# A fitted model's guesses for possibly hypothetical materials (not simulated directly)

Calculations on Mg2TeO3F2 (No. 62) with ML-DFT (r2SCAN) (remark: without LO-TO splitting) yield a highest zone-center phonon of 802 cm⁻¹.
Calculations on an In vacancy in In2TeS5 (No. 1) with ML-r²SCAN+rVV10 with HSE06 band edges (remark: further charges may be stable) yield a transition level above valence band (+1/0) of 0.90 eV.
With ML-r²SCAN+rVV10, we obtain for Nb35Sb34Te22Si9 glass (remark: a learned potential made the glass) a Young's modulus of 59 GPa.
Calculations on 59.6Al2O3–23.9Y2O3–16.5SiO2 glass (mol%) with ML-r²SCAN+rVV10 (remark: a learned potential made the glass) yield a Young's modulus of 125 GPa.
Calculations on BaGe4S9 (P-6c2) with ML-HSE06, on the structure from r²SCAN yield an electronic permittivity in HSE06 of 4.93.
With an ML model of a dielectric-dependent hybrid with spin–orbit coupling, we obtain for Ba0.5Sr0.5TiO3/KNbO3 on YInO3(001) (remark: this method failed a lab check) an electron barrier from the first layer into the second of -0.51 eV.
Calculations on the (10-10) surface of Al3Mg (No. 194) with ML-DFT (r2SCAN) yield a work function of 3.91 eV.
Calculations on ReBi on amorphous Al2O3 with ML-DFT (r2SCAN) (remark: a learned potential made the glass) yield a unrelaxed work of separation of 0.15 J/m².